Estimates for ideal, clean interfaces

Calculations on Pm-3m YPd3(110) on Fm-3m VH2(110) with surrogate r²SCAN+rVV10 yield an ideal work of separation (W$_{sep}$) of 3.07 J m⁻².